## Ba₄CaMoSe₉ [No. 1]
ML-HSE06 results
optical dielectric constant: 8.0

## ordered MgSe₀.₇₅S₀.₂₅ [No. 160], Sb_Se
an ML model of the study of a defect (r²SCAN+rVV10, against HSE06's band edges) results
remark: further charges may be stable
formation energy of the defect with the Fermi level at mid-gap, under growth conditions that favour it: 1.63 eV